Estimates, from a fitted model

Columns: ML-estimated elastic modulus [GPa]; ML-estimated volume modulus [GPa]; ML-estimated coefficient of linear thermal expansion [ppm/K]
C9Co8OZr2 260 229 9
Mn2PSi4 260 142 11
Zr0.9W0.1C 410 233 7.0
H6MnN10Si 35 28.6 21
Ni0.17Ti0.83Zn2 (P6/mmm) 160 117 15
V5SiP2 290 191 10
NNa6Si6Te 47 35.7 23
Ti0.7W0.3C 519 288 7.3
C9Ge8NbZr2 180 126 6.3
TaTiV 110 142 7.5
La0.21Ho2.79SbO7 (C2221) 210 159 8
Ce0.51La0.49CrPb3 66 54 17
Ba3MnO12Sb2Y2 170 137 9
HfTiWC3 480 285 7.1
Ti2.76Hf0.24Al1.1C1.8 290 156 8
Zr1.49Ni2Sn1.51 180 141 11